Output of a DFT surrogate for known or invented materials.

Calculations on RbFeO2 [Pna21] with ML-HSE06, on the structure from r2SCAN+U yield a high-frequency dielectric constant of 3.29.